Machine-learning estimates, not calculations

ML-predicted r2SCAN+rVV10 predicts that ScPt3 (100) [Pm-3m] deposited on Ag3AsS4 (010) [Pmn21] (remark: this method failed a lab check: work of separation) has an interfacial work of separation of 2.09 J/m2. ML-predicted r2SCAN+rVV10 gives P6/mmm NbB2(0001) on P63/mmc MoTe2(0001) (remark: this method failed a lab check: work of separation) an interfacial work of separation of 1.89 J/m2. ML-predicted r2SCAN+rVV10 gives TiSb2 (112) [I4/mcm] deposited on Pd3Sn (111) [Pm-3m] an interfacial work of separation of 2.23 J/m2. ML-predicted r2SCAN+rVV10 gives MgS (100) [Fm-3m] deposited on CdAs2O6 (10-10) [P-31m] an interfacial work of separation of 0.77 J/m2. ML-predicted r2SCAN+rVV10 predicts that Y2SiO5 (11-1) [C2/c] deposited on Mg2Sn (111) [Fm-3m] has an interfacial work of separation of 1.08 J/m2. ML-predicted r2SCAN+rVV10 predicts that CoSn (20-21) [P6/mmm] deposited on TiGe2 (111) [Fddd] has an interfacial work of separation of 2.69 J/m2. ML-predicted r2SCAN+rVV10 predicts that LaZn (110) [Pm-3m] deposited on AlGa3N4 (010) [Cm] [wurtzite (11-20)] (remark: this method failed a lab check: work of separation) has an interfacial work of separation of 1.94 J/m2. ML-predicted r2SCAN+rVV10 gives the NaTaO3 (010)–Y (0001) interface (remark: this method failed a lab check: a work of adhesion's change between two substrates) an interfacial work of separation of 1.25 J/m2. ML-predicted r2SCAN+rVV10 predicts that TaSb2 (20-1) [C2/m] deposited on BaMoO3 (100) [Pm-3m] has an interfacial work of separation of 1.15 J/m2. ML-predicted r2SCAN+rVV10 gives Cmcm CaPtO3(110) on F-43m BN(110) an interfacial work of separation of 2.23 J/m2. ML-predicted r2SCAN+rVV10 predicts that InP (100) [F-43m] deposited on InN (10-10) [P63mc] has an interfacial work of separation of 1.61 J/m2. ML-predicted r2SCAN+rVV10 gives Ag (100) [Fm-3m] deposited on Ir3Ge7 (100) [Im-3m] an interfacial work of separation of 1.91 J/m2. ML-predicted r2SCAN+rVV10 gives the baddeleyite-structured HfO2 (−111)–La (111) interface (remark: this method failed a lab check: a work of adhesion's change between two substrates) an interfacial work of separation of 1.6 J/m2. ML-predicted r2SCAN+rVV10 predicts that HfSiS (001) [P4/nmm] deposited on CrO2 (100) [P42/mnm] has an interfacial work of separation of 0.62 J/m2. ML-predicted r2SCAN+rVV10 gives WP2 (021) [Cmc21] deposited on Ir3Si (110) [I4/mcm] an interfacial work of separation of 4.31 J/m2. ML-predicted r2SCAN+rVV10 predicts that Pm-3m TmIn3(100) on Fm-3m Al(100) has an interfacial work of separation of 1.8 J/m2. ML-predicted r2SCAN+rVV10 predicts that the YTaO4 (010)–Al (111) interface (remark: this method failed a lab check: a work of adhesion's change between two substrates) has an interfacial work of separation of 0.83 J/m2. ML-predicted r2SCAN+rVV10 predicts that P63/mmc Ru(10-11) on Pm-3m ScPt(111) has an interfacial work of separation of 3.77 J/m2. ML-predicted r2SCAN+rVV10 predicts that C (0001) [P63/mmc] deposited on YZn (100) [Pm-3m] has an interfacial work of separation of 1.35 J/m2. ML-predicted r2SCAN+rVV10 predicts that ZrO2 (11-1) [P21/c] deposited on RuAl2 (111) [Fddd] has an interfacial work of separation of 1.82 J/m2. ML-predicted r2SCAN+rVV10 gives P6/mmm YB2(11-20) on Fm-3m Al(100) an interfacial work of separation of 2.37 J/m2. ML-predicted r2SCAN+rVV10 predicts that Pm-3m Pd3Sn(100) on P63/mmc NiSb(0001) has an interfacial work of separation of 3.39 J/m2. ML-predicted r2SCAN+rVV10 predicts that Pd (100) [Fm-3m] deposited on PbClF (001) [P4/nmm] (remark: this method failed a lab check: work of separation) has an interfacial work of separation of 0.8 J/m2. ML-predicted r2SCAN+rVV10 gives TiSi (001) [Pnma] deposited on AuZn (110) [Pm-3m] an interfacial work of separation of 2.48 J/m2. ML-predicted r2SCAN+rVV10 gives GdScO3 (100) [Pnma] deposited on Rb2PtS2 (001) [Immm] an interfacial work of separation of 0.3 J/m2. ML-predicted r2SCAN+rVV10 predicts that Bi (0001) [R-3m] deposited on KMnF3 (111) [Pm-3m] (remark: this method failed a lab check: work of separation) has an interfacial work of separation of 0.39 J/m2. ML-predicted r2SCAN+rVV10 gives InTe (110) [Fm-3m] deposited on Al (100) [Fm-3m] an interfacial work of separation of 0.95 J/m2. ML-predicted r2SCAN+rVV10 gives the baddeleyite-structured ZrO2 (111)–Mg (0001) interface (remark: this method failed a lab check: a work of adhesion's change between two substrates) an interfacial work of separation of 0.8 J/m2. ML-predicted r2SCAN+rVV10 gives ScPt3 (110) [Pm-3m] deposited on TiIr3 (100) [Pm-3m] an interfacial work of separation of 4.99 J/m2. ML-predicted r2SCAN+rVV10 gives P4/mmm CuAu(101) on I4/mmm Pt2Si(100) an interfacial work of separation of 2.69 J/m2. ML-predicted r2SCAN+rVV10 predicts that ThIr5 (0001) [P6/mmm] deposited on FeSn (0001) [P6/mmm] has an interfacial work of separation of 4.94 J/m2. ML-predicted r2SCAN+rVV10 predicts that Im-3m Fe(100) on C2/m Ni3Sn4(001) has an interfacial work of separation of 3.78 J/m2.